Approximate values from a learned model for known or invented materials (not calculations).

KSe2Y (Cm, No. 8)
functional: ML-r2SCAN
electron band mass: 0.56 m_e

CrSe6TeTi (P21, No. 4)
functional: ML-r²SCAN+rVV10
electron band mass: 1.19 m_e

GdRbSeTe (R3m, No. 160)
functional: ML-r²SCAN+rVV10
electron band mass: 0.65 m_e

FSbSrTe2 (P4/nmm, No. 129)
functional: ML-r²SCAN+rVV10
electron band mass: 0.137 m_e

CsCoVF6 (P-1)
functional: ML-r²SCAN+U
electron band mass: 27.6 m_e

CuEr2O14S2Te2 (P-1, No. 2)
functional: ML-r2SCAN
electron band mass: 26.2 m_e

AgScSeS (Cm)
functional: ML-r2SCAN
electron band mass: 0.83 m_e

C12H16FNO4 (P-1)
functional: ML-r²SCAN+rVV10
electron band mass: 9.0 m_e

ordered CsIn0.5Ga0.5F3 (R3, No. 146)
functional: ML-r²SCAN+rVV10
electron band mass: 1.02 m_e

Cl4CrHo4O7 (P-1, No. 2)
functional: ML-r²SCAN+rVV10
electron band mass: 7.1 m_e

Ag2H6NaO12Sb3 (P21, No. 4)
functional: ML-r²SCAN+rVV10
electron band mass: 0.43 m_e

BaCa4Lu6O17RhSr (P1, No. 1)
functional: ML-r2SCAN
electron band mass: 17.3 m_e